Ba2YAu2 (No. 127) was studied in ML-r²SCAN, where its speed of sound (longitudinal) equals 2.65 km/s. K3ZrH7 (No. 1) was studied in ML-r²SCAN+rVV10, where its speed of sound (longitudinal) equals 4.29 km/s. Within ML-r²SCAN, La5As2O10Cl (No. 12) is found to have a speed of sound (longitudinal) of 4.88 km/s. Ti2Fe3Pd3 (No. 47) was studied in ML-r²SCAN, where its speed of sound (longitudinal) equals 5.44 km/s. Cs2AgF5 (Pnnm) was studied in ML-r²SCAN, where its speed of sound (longitudinal) equals 2.73 km/s. Within ML-r²SCAN, Ti2La3 (No. 139) is found to have a speed of sound (longitudinal) of 3.36 km/s. Within ML-r²SCAN, BaPt (No. 194) is found to have a speed of sound (longitudinal) of 2.96 km/s. Mg7PbCu2 (No. 6) was studied in ML-r²SCAN, where its speed of sound (longitudinal) equals 4.27 km/s.